orthorhombic La₄Ga₆O₁₅ (#46) by ML-DFT (r2SCAN) => mean lattice thermal conductivity with one isotope of each element at 300 K by the Boltzmann equation in r2SCAN 1.12 W/(m K)
Zn2Cr3O8 (C2221), at 300 K by ML-r2SCAN+U => isotopically pure lattice thermal conductivity 7.6 W/(m K)
CsMgBO3 (P213) by ML-DFT (r2SCAN) => mean lattice thermal conductivity with one isotope of each element at 300 K by the Boltzmann equation in r2SCAN 1.77 W/(m K)
Ca10Mg3Zr16Zn3O48 (Pmc21) by ML-DFT (r2SCAN) => mean lattice thermal conductivity with one isotope of each element at 300 K by the Boltzmann equation in r2SCAN 2.23 W/(m K)
cubic CoIr₂Se₄ (#227), temperature: 300 by ML-r2SCAN+rVV10 => mean lattice thermal conductivity with one isotope of each element at 300 K by the Boltzmann equation in r2SCAN 20.4 W/(m K)
triclinic Mn₆Al₅N₉ (#1), temp. 300 K by ML-DFT (r2SCAN) => isotopically pure lattice thermal conductivity 25.4 W/(m K)
SrSiN2 (P21/c) by ML-DFT (r2SCAN) => mean lattice thermal conductivity with one isotope of each element at 300 K by the Boltzmann equation in r2SCAN 4.2 W/(m K)
CsK3Li12Ge4O16 (I4/m), at 300 K by ML-DFT (r2SCAN) => isotopically pure lattice thermal conductivity 1.68 W/(m K)
Mg2Sn2As3N (C2), at 300 K by ML-r2SCAN+rVV10 => isotopically pure lattice thermal conductivity 10.6 W/(m K)
tetragonal Be₂SiO₄ (#111), temperature: 300 by ML-DFT (r2SCAN) => mean lattice thermal conductivity with one isotope of each element at 300 K by the Boltzmann equation in r2SCAN 99 W/(m K)
Mg3V2O8 (R-3m), at 300 K by ML-DFT (r2SCAN) => isotopically pure lattice thermal conductivity 9.9 W/(m K)
NaSm2OsO6 (P21/c), at 300 K by ML-DFT (r2SCAN) => isotopically pure lattice thermal conductivity 3.4 W/(m K)